Li2Mg5S6(104) [P42/nmc], from the bulk band edges by ML-hybrid DFT (HSE06) => valence band maximum below the vacuum level 6.55 eV
CdCuO2(111) [Cmmm], from the bulk band edges by ML-DFT (r2SCAN) => valence band maximum below the vacuum level 5.01 eV
SrLaCaTaO6(1-21) [P-1], from the bulk band edges by ML-hybrid DFT (HSE06) => valence band maximum below the vacuum level 6.88 eV
TlIn3(BO3)4(01-18) [R-3c], from the bulk band edges by ML-hybrid DFT (HSE06) => valence band maximum below the vacuum level 8.21 eV
Fe13O20(010) [P21/c], from the bulk band edges by ML-hybrid DFT (HSE06) => valence band maximum below the vacuum level 6.29 eV
BaBe2MnF8(101) [C2/m], from the bulk band edges by ML-r2SCAN+U => valence band maximum below the vacuum level 6.70 eV
Ba3GaN3(10-11) [P63/m], from the bulk band edges by ML-DFT (r2SCAN) => valence band maximum below the vacuum level 2.14 eV
Ba3PON3(110) [P213], from the bulk band edges by ML-DFT (r2SCAN) => valence band maximum below the vacuum level 2.45 eV
ZnPd2O3(112) [I41/amd], from the bulk band edges by ML-DFT (r2SCAN) => valence band maximum below the vacuum level 5.37 eV
SrHfO3(100) [Pm-3m], from the bulk band edges by ML-DFT (r2SCAN) => valence band maximum below the vacuum level 4.84 eV
Rb2Se(331) [Fm-3m], from the bulk band edges by ML-hybrid DFT (HSE06) => valence band maximum below the vacuum level 3.97 eV
CaIn2F8(111) [C2/m], from the bulk band edges by ML-DFT (r2SCAN) => valence band maximum below the vacuum level 9.58 eV
TmBiTe3 [R3m], (11-20) surface, from the bulk band edges by ML-r2SCAN+rVV10 (remark: 4f levels left out) => valence band maximum below the vacuum level 5.08 eV
Sn2ScBS5(100) [Pnma], from the bulk band edges by ML-r2SCAN+rVV10 => valence band maximum below the vacuum level 5.46 eV
CdCr2S4(100) [Fd-3m], from the bulk band edges by ML-hybrid DFT (HSE06) => valence band maximum below the vacuum level 6.56 eV
Tl3MoF6(11-2) [P21/c], from the bulk band edges by ML-hybrid DFT (HSE06) => valence band maximum below the vacuum level 5.25 eV